Values estimated by a neural network for real and hypothetical materials:

| compound | space group | method | electron eff. mass (ab plane) [mₑ] |
|---|---|---|---|
| Cu3CrO6 | R-3 | ML-r2SCAN+U | 2.8 |
| rhombohedral Cs4NaK3F8 | R-3m, No. 166 | ML-DFT (r2SCAN) | 0.5 |
| hexagonal Ba3NiSn2O9 | P6_3mc, No. 186 | ML-r2SCAN+U | 6 |
| AgAlO2 | P63/mmc | ML-DFT (r2SCAN) | 0.6 |
| rhombohedral Cd6Bi2Al12O27 | R3, No. 146 | ML-DFT (r2SCAN) | 0.8 |
| trigonal BaAs2O6 | P-31m, No. 162 | ML-DFT (r2SCAN) | 0.4 |
| trigonal CaHf(PO4)2 | P-3m1, No. 164 | ML-DFT (r2SCAN) | 0.7 |
| tetragonal Gd5S5Cl2F3 | P4/nmm, No. 129 | ML-DFT (r2SCAN) | 0.4 |
| Fe2AlLiO4 | P-3m1 | ML-r2SCAN+U | 1.0 |
| rhombohedral TiGa4Sn5Ge2O20 | R-3, No. 148 | ML-DFT (r2SCAN) | 2.1 |
| rhombohedral Na3CrBr6 | R-3c, No. 167 | ML-r2SCAN+U+rVV10 | 6 |
| Ba3Ca3Si2GeO12 | P3m1 | ML-DFT (r2SCAN) | 0.5 |
| tetragonal Tl2NbSCl5 | I4mm, No. 107 | ML-r2SCAN+rVV10 | 1.2 |
| tetragonal K2Li4Fe2O5 | P4_2/mnm, No. 136 | ML-r2SCAN+U | 0.8 |
| rhombohedral InAl(BO3)2 | R-3, No. 148 | ML-DFT (r2SCAN) | 0.5 |
| tetragonal SrUO4 | I4_1/amd, No. 141 | ML-DFT (r2SCAN) | 6 |
| Fr3Ca2I7 | I4/mmm | ML-r2SCAN+rVV10 | 0.3 |
| rhombohedral BaB2Se4 | R-3, No. 148 | ML-r2SCAN+rVV10 | 1.4 |
| Cs2NiF5 | P4/mmm | ML-r2SCAN+U | 24 |
| rhombohedral BaNiMo2O8 | R-3, No. 148 | ML-r2SCAN+U | 7 |
| tetragonal Tl2Ac2Sn3O10 | I4/mmm, No. 139 | ML-r2SCAN+rVV10 | 0.4 |
| tetragonal RbNa2TaP8 | I-4m2, No. 119 | ML-r2SCAN+rVV10 | 1.7 |
| rhombohedral Bi3AuS6 | R3m, No. 160 | ML-r2SCAN+rVV10 | 0.4 |
| rhombohedral Na2LaGaCl6 | R3, No. 146 | ML-r2SCAN+rVV10 | 29 |